# Machine-learning estimates for possibly hypothetical materials (not simulated directly)

Task: estimate the ML-HSE06 hybrid DFT result for a RaGe2O5(133) slab (Cmce) (from the bulk band edges).
Answer: valence band maximum below the vacuum level 7.43 eV

Q: What does ML-r2SCAN+rVV10 give for a-La0.1Sb0.04Se0.86 (remark: a learned potential made the glass)?
A: The formation energy E_f is -0.23 eV atom⁻¹.

Q: What does an ML model of a dielectric-dependent hybrid + spin-orbit coupling give for SrZr0.25Sn0.75O3/AgTa0.5Nb0.5O3 on Ba0.5Ca0.5Hf0.75Ge0.25O3(001) (remark: this method failed a lab check)?
A: The CBO (AgTa0.5Nb0.5O3 relative to SrZr0.25Sn0.75O3) is -1.55 eV.

Q: What does ML-r2SCAN+rVV10 with HSE06 band edges give for a film of Zn2V2O7(110) on BaHfN2(001)?
A: The VBO (Zn2V2O7 relative to BaHfN2) is -2.94 eV.